Within ML-r²SCAN+rVV10, RuPd3Te8 (C2/m) is found to have a position of the lowest plasmon resonance of 18.7 eV.